## Cu2P7 [C2/m], N on P's site
an ML model of the study of a defect (r²SCAN, against HSE06's band edges) results
remark: further charges may be stable
formation energy of the defect with the Fermi level at mid-gap, under growth conditions that favour it: 1.58 eV

## NdMgGe [I4/mmm, #139]
ML-r²SCAN+rVV10 results
shear modulus of elasticity: 50 GPa

## (1 0 0) C₈H₄O₄Zn surface [P2₁/c, #14]
ML-r2SCAN meta-GGA results
ionization potential: 6.51 eV

## PrOBr (001)/WS₂ (0001)
ML-r²SCAN+rVV10 results
remark: this method failed a lab check
interface separation energy: 0.24 J/m^2

## DyH₂ (111)/InGaSb₂ (001) [zincblende (100)]
ML-r²SCAN+rVV10 results
remark: this method failed a lab check
interface separation energy: 1.19 J/m^2

## bilayer MoNI3
ML-r²SCAN+rVV10 results
remark: this method failed a lab check
separation work: 0.216 J/m^2

## RaCrS₂ [P4/nmm, #129]
ML-r2SCAN meta-GGA results
electrical resistivity at 300 K: 91 uOhm cm

## SrHfO3/LaInO3 on BiSc0.25Y0.75O3(001)
an ML model of a dielectric-dependent hybrid + SOC results
remark: this method failed a lab check
conduction band offset (LaInO₃ relative to SrHfO₃): -0.99 eV